Neural-network predictions for known or invented materials:

POF₆ [Pnna, no. 52] | ML-r2SCAN+rVV10 | electron density of states mass 18.7 m_e
TlNa(AlF₄)₂ [R3̄, no. 148] | ML-r2SCAN | electron density of states mass 1.52 m_e
Ba₃YInS₆ [R3̄c, no. 167] | ML-r2SCAN+rVV10 | electron density of states mass 0.67 m_e
CsAgHfS3 [P21/m] | ML-r2SCAN | electron density of states mass 1.38 m_e
In₃(PO₆)Br₂ [C2/m, no. 12] | ML-r2SCAN | electron density of states mass 0.33 m_e
Ag₃BTeF₄ [P1̄, no. 2] | ML-r2SCAN+rVV10 | electron density of states mass 0.51 m_e
RbAgMgCl4 [P21/m] | ML-r2SCAN+rVV10 | electron density of states mass 0.47 m_e
K₂LiYbF₆ [Fm3̄m, no. 225] | ML-r2SCAN | electron density of states mass 18.7 m_e
BeTa3O(PO4)3 [Cm] | ML-r2SCAN+U | electron density of states mass 4.9 m_e
RaZrMoN₄ [P2₁/m, no. 11] | ML-r2SCAN | electron density of states mass 2.28 m_e
AgAl₃Sb₂S₂ [P4̄m2, no. 115] | ML-r2SCAN | electron density of states mass 0.264 m_e
RbAgPdF6 [P63] | ML-r2SCAN | electron density of states mass 13.0 m_e
K₂MgF₄ [Pbam, no. 55] | ML-r2SCAN | electron density of states mass 0.56 m_e
K₂BiNbO₆ [Fm3̄m, no. 225] | ML-r2SCAN | electron density of states mass 0.76 m_e
LuYS3 [P3c1] | ML-r2SCAN+rVV10 | electron density of states mass 2.08 m_e
H₁₄C₂₂IClO₆ [P1̄, no. 2] | ML-r2SCAN | electron density of states mass 8.5 m_e
MnFe₂O₅ [C2/c, no. 15] | ML-r2SCAN+U | electron density of states mass 4.2 m_e
LiCaMnH8 [P4/mnc] | ML-r2SCAN | electron density of states mass 1.74 m_e
Sn₂₀H₂₂Cl₂Li₂O₂ [P1̄, no. 2] | ML-r2SCAN+rVV10 | electron density of states mass 1.13 m_e
RbBi₂Cl₇ [P1̄, no. 2] | ML-r2SCAN+rVV10 | electron density of states mass 2.36 m_e
SrBaMnS₃ [Cmcm, no. 63] | ML-r2SCAN | electron density of states mass 0.70 m_e
C₈H₁₀SbO₄ [P1̄, no. 2] | ML-r2SCAN+rVV10 | electron density of states mass 5.7 m_e
K₂ZrBr₂I₄ [I4/mmm, no. 139] | ML-r2SCAN+rVV10 | electron density of states mass 3.3 m_e
Cu(H2TaO2)2 [Pbca] | ML-r2SCAN+rVV10 | electron density of states mass 5.9 m_e